Approximate values from a learned model:

Compound	Theory	Remark	Predicted optical gap E_opt from Tauc extrapolation [eV]
glassy Se-Hf-S (34 at.% Hf and 21 at.% S, balance Se)	ML-r²SCAN with HSE06's shift	a learned potential made the glass; this method failed a lab check	2.37
amorphous Y55Sr27La18 oxide	ML-r²SCAN with HSE06's shift	a learned potential made the glass; this method failed a lab check	4.82
glassy Si-B-Ti-O (cation ratio Si:B:Ti = 50:28:22)	ML-r²SCAN with HSE06's shift	a learned potential made the glass; this method failed a lab check	4.90
amorphous Si60K26Zn14 oxide	ML-r²SCAN with HSE06's shift	a learned potential made the glass; this method failed a lab check	5.02
glassy Sr-Al-O (cation ratio Sr:Al = 77:23)	ML-r²SCAN with HSE06's shift	a learned potential made the glass; this method failed a lab check	4.20
glassy Ti-Ba-O (cation ratio Ti:Ba = 86:14)	ML-r²SCAN with HSE06's shift	a learned potential made the glass; this method failed a lab check	4.13
glassy Hf-Mg-La-O (cation ratio Hf:Mg:La = 69:28:3)	ML-r²SCAN with HSE06's shift	a learned potential made the glass; this method failed a lab check	5.59
glassy Lu-Zr-Hf-O (cation ratio Lu:Zr:Hf = 65:18:17)	ML-r²SCAN with HSE06's shift	a learned potential made the glass; this method failed a lab check	5.29
amorphous Si49Nb30Co21 oxide	ML-r²SCAN with HSE06's shift	a learned potential made the glass; this method failed a lab check	4.52
glassy Nb-Ba-O (cation ratio Nb:Ba = 62:38)	ML-r²SCAN with HSE06's shift	a learned potential made the glass; this method failed a lab check	4.67
glassy Te-Se-In (41 at.% Se and 12 at.% In, balance Te)	ML-r²SCAN with HSE06's shift	a learned potential made the glass; this method failed a lab check	0.71
amorphous Hf42Al30Zr28 oxide	ML-r²SCAN with HSE06's shift	a learned potential made the glass; this method failed a lab check	5.39
amorphous Ge56Se24Nb20	ML-r²SCAN with HSE06's shift	a learned potential made the glass; this method failed a lab check	1.07
glassy Nb21.9Y7.4Al6O44N20.7	ML-r²SCAN with HSE06's shift	a learned potential made the glass; this method failed a lab check	3.32
glassy Ta16Zr10.2Ge10.2O29.3N34.3	ML-r²SCAN with HSE06's shift	a learned potential made the glass; this method failed a lab check	3.12
glassy Si18.9Zr16.8O50.2N14.1	ML-r²SCAN with HSE06's shift	a learned potential made the glass; this method failed a lab check	4.11